ML estimates for materials that may not exist (not simulated directly):

[ML-r2SCAN+rVV10 with HSE06 band edges] bcc Cs(100) contact on orthorhombic PtGeSe(010) (remark: this method failed a lab check): electron Schottky barrier = 0.2 eV